Estimates from a network trained on simulations for materials that may not exist (not calculations):

Task: estimate the ML-r2SCAN+rVV10 result for a-Zn–Ba–In–O (26.1 at.% Zn, 10.9 at.% Ba, 10.4 at.% In and 52.6 at.% O) (remark: a learned potential made the glass).
Answer: elastic modulus 68 GPa

Task: estimate the ML-r2SCAN+rVV10 result for amorphous N at 3.044 g/cm³ (remark: a learned potential made the glass).
Answer: elastic modulus 367 GPa

Q: What does ML-r2SCAN give for a-FeNbB (atomic ratio Fe:Nb:B = 47:13:40) (remark: a learned potential made the glass; the modulus is about 15% above a fully relaxed glass's)?
A: The elastic modulus is 221 GPa.

Task: estimate the ML-r2SCAN+rVV10 result for a-GeSbTeS (atomic ratio Ge:Sb:Te:S = 27:29:38:6) (remark: a learned potential made the glass).
Answer: elastic modulus 27.1 GPa